Zr₃In/InGaAs₂(001) contact / ML-r2SCAN with HSE06 band edges (remark: this method failed a lab check) / n-SBH -0.21 eV
monoclinic HfPd₄Sb₄Ti₂ (space group C2/c, no. 15) / ML-DFT-HSE06 / estimated band gap E_g 0.77 eV
hexagonal BN(0001)/Bi₂MgO₆(110) stack / ML-r2SCAN+rVV10 with HSE06 band edges / valence band step from Bi₂MgO₆ to BN 0.93 eV
tetragonal Ag₂BeSnTe₄ (space group I4̄, no. 82), substitutional nitrogen on the tellurium site / ML-DD-RSH-CAM (remark: further charges may be stable) / (−1/0) acceptor level above the valence band 0.01 eV
monoclinic Pd₃PtTe₈ (space group C2/m, no. 12), (133̄) slab / ML-DFT-r2SCAN / work function φ 4.89 eV
TmV2Ga (space group Pna21) / ML-DFT-r2SCAN / bulk modulus K 86 GPa
rhombohedral AcCoO₃ (space group R3̄c, no. 167) / ML-DFT-r2SCAN / enthalpy of formation -2.52 eV per atom
HoNiGe3 (space group P1) / ML-DFT-r2SCAN / enthalpy of formation -0.54 eV per atom
Al₅La₃O₁₂ garnet, Al/La site exchange, charge: 0 / ML-DFT-r2SCAN / formation energy of a close antisite pair 4.18 eV
SrSn0.75Ti0.25O3/SrHf0.5Sn0.5O3 on SrSn0.75Ti0.25O3(001) / an ML model of a dielectric-dependent hybrid + spin-orbit coupling (remark: this method failed a lab check) / valence band step from SrHf₀.₅Sn₀.₅O₃ to SrSn₀.₇₅Ti₀.₂₅O₃ 0.27 eV
In₀.₅₆₂₅Al₀.₄₃₇₅P/Al₀.₉₃₇₅Ga₀.₀₆₂₅As₀.₇₅P₀.₂₅ heterostructure (substrate: AlAs₀.₆₈₇₅P₀.₃₁₂₅(001)) / ML-HSE06 + spin-orbit coupling (remark: this method failed a lab check) / valence band step from Al₀.₉₃₇₅Ga₀.₀₆₂₅As₀.₇₅P₀.₂₅ to In₀.₅₆₂₅Al₀.₄₃₇₅P -0.05 eV
glassy Ta₂O₅-WO₃-Sc₂O₃-SiO₂ (30.8 mol% WO₃, 15.4 mol% SiO₂ and 11.5 mol% Sc₂O₃, balance Ta₂O₅) / ML-r2SCAN+rVV10 (remark: a learned potential made the glass) / mass density ρ_m 6.22 g/cm^3
AlSb/Al₀.₆₈₇₅Ga₀.₃₁₂₅As₀.₃₁₂₅Sb₀.₆₈₇₅ heterostructure (substrate: GaSb(001)) / ML-HSE06 + spin-orbit coupling (remark: this method failed a lab check) / valence band step from Al₀.₆₈₇₅Ga₀.₃₁₂₅As₀.₃₁₂₅Sb₀.₆₈₇₅ to AlSb -0.05 eV
tetragonal yttrium oxytelluride (space group I4/mmm, no. 139) / ML-DFT-r2SCAN / estimated band gap E_g 1.35 eV
cubic Be₃Te₄Zn (space group P4̄3m, no. 215), substitutional lithium on the zinc site / ML-DFT-HSE06 (remark: further charges may be stable) / (−1/0) acceptor level above the valence band 0.09 eV
krieselite (Al₂F₂GeO₄), sodium in an interstitial position, in the growth that favours it most / ML-r2SCAN with HSE06 band edges (remark: further charges may be stable) / formation energy ΔE_f with the Fermi level at the center of the bandgap 1.53 eV